* PbNa₂TeO₆ (Pnn2): ML-r²SCAN average electron effective mass 0.41 m_e
* NaK₂I₃ (P-3m1): ML-r²SCAN+rVV10 average electron effective mass 0.32 m_e